Estimates, from a fitted model

# ML-estimated melting temperature T_m [K]; ML-estimated polycrystalline bulk modulus [gigapascals]
Gd2BaRb2O5 is 1893 75
Sn3P5 is 905 49.3
ZrSb is 1982 95
SrMo2O8 is 1088 39.0
Ta1.5Ti6.5O0.02 (Im-3m) is 1804 108
KCa4B3N6 is 1626 82
AlBeNa2F7 is 968 52
Sn2Ni (P6222) is 1020 97
In2Nb is 1428 96
Rb9Ti2Bi3I18Br8 is 724 12.5
InH3 is 346 16.4
LiCdCl3 is 705 26.4
Ti0.52Si0.48F4 is 447 18.0
Mn5Te6 is 1203 31.6
Lu26Os8Pd9 is 1579 108
In2CdSe3I is 1048 28.2